These notes report only estimates from a machine-learned model of what the named methods would give, not calculations or measurements. Some random noise has been added.

Entry for germanium with an extra Na atom between lattice sites sitting right next to Br occupying one Ge site (remark: all defects neutral): ML-HSE06 defect-pair binding energy = 1.7 eV.
In the case of the Ag-on-Si substitution immediately neighbouring a single Mo interstitial in silicon, the pair binding energy (energy of the isolated neutral defects minus that of the neutral pair) from ML-HSE06 is 1.77 eV.
Estimated pair binding energy (neutral charge states, negative if unbound) for the first-neighbour pair formed by the Pd_i defect and a single Hf atom replacing Ge in germanium (ML-HSE06): about 0.9 eV.
For the binding energy of the added interstitial of an interstitial Ta atom attached to a dopant-vacancy complex of composition C3V in germanium (remark: all defects neutral), ML-HSE06 yields 5.97 eV.
The pairwise binding energy that ML-HSE06 assigns to the Ge vacancy next to Sc at an interstitial site in SiGe (F-43m) (remark: all defects neutral) is about 2.5 eV.
In the case of the nearest-neighbour pair of an interstitial Pd atom and La substituting for Ge in SiGe, the defect-pair binding energy (all species neutral, positive for attraction) from ML-HSE06 is about 2.5 eV.
When a pair of adjacent defects in silicon comprising an interstitial Sc atom and Ca on a host lattice site is treated with ML-HSE06, the binding energy (cost of moving the two defects far apart, all species neutral) is about 2.90 eV.
For interstitial Hf as a nearest neighbour of one vanadium atom in an interstitial position in SiGe, the neutral binding energy (referenced to the two isolated neutral defects, positive if pairing is favoured) expected from ML-HSE06 is about 1.51 eV.
ML-HSE06 pair binding strength (energy by which the neutral pair lies below its separate neutral constituents) for one Ag atom in place of a host Si atom with substitutional Al on the Ge site as its nearest neighbour in SiGe, ordered as zinc blende (the real alloy is random): about 0.41 eV.
Within ML-HSE06, the neutral-state binding energy for SiGe, ordered as zinc blende (the real alloy is random) with Br substituting for Ge sitting right next to Sc occupying one Ge site comes to 1.1 eV.
